Machine-learning estimates, not calculations

Within surrogate r2SCAN+rVV10, the hexagonal Ti3Se4(10-10)/cubic DyH2(110) interface is found to have a work of separation per unit area of 1.6 J/m^2.

Cu3Au(111) bonded to rock salt-structured TiN(110) was studied in surrogate r2SCAN+rVV10 (remark: this method has passed no lab check, and failed one on pairs that react), where its interface separation energy equals 2.6 J/m^2.

the CsCl-type YbIn(100)/cubic LuRh2(111) interface was studied in surrogate r2SCAN+rVV10, where its work of separation per unit area equals 3.3 J/m^2.

the β′-NbRu(101)/cubic LaPt2(110) interface was studied in surrogate r2SCAN+rVV10, where its work of separation per unit area equals 3.6 J/m^2.

Within surrogate r2SCAN+rVV10, the cubic Fe4N(111)/fcc Pd(111) interface is found to have a work of separation per unit area of 4.9 J/m^2.

C2/c LiTa3O8(110) on Pnma Ca2SiO4(010) was studied in surrogate r2SCAN+rVV10, where its work of separation per unit area equals 1 J/m^2.

the tetragonal CuAl2(110)/SiO2(110) [I-42d] interface was studied in surrogate r2SCAN+rVV10 (remark: this method failed a lab check: work of separation), where its work of separation per unit area equals 1.8 J/m^2.

the L12 HfIr3(100)/trigonal La2O2S(01-11) interface was studied in surrogate r2SCAN+rVV10 (remark: this method failed a lab check: work of separation), where its work of separation per unit area equals 1.9 J/m^2.